A machine-learned model estimated all of the following values to approximate the stated functional; they are not calculations or measurements. Some random noise has been added.

Result for a film of W(110) on Nb2C(0001) (anti-CdI2 type) with 4.7 atoms of fluorine per square nanometre at the interface (remark: not checked against measurements), ML-predicted r2SCAN level, relaxed film-substrate work of separation: about 2.30 J m⁻².
The ML-predicted HSE06 value of the pair binding energy (energy cost of separating the pair) for neutral defects for the Cr–Cd complex (Cr_i–Cd_Ga) in InGaZnO4 (P2/m, no. 10, ordered mixed crystal) is 3.6 eV.
Turning to the PtGe2/Ge(001) heterointerface hosting an extra chromium atom between lattice sites (remark: an idealized interface), the ML-predicted r2SCAN minimum segregation energy (interface minus semiconductor interior, at the most favourable site) amounts to about -2.59 eV.
For diamond cubic Si (Fd-3m) containing the oxygen interstitial attached to a complex of one vacancy and three Ge on adjoining lattice sites, ML-predicted HSE06 gives the interstitial trapping energy (energy before capture minus energy after, neutral charge states throughout) as 1.6 eV.
